Machine-learning estimates for known or invented materials

intermetallic CaScPd6 [Pmm2] / ML-r²SCAN / product of resistivity and electron mean free path along the most favourable axis 15.1 ×10⁻¹⁶ Ω m²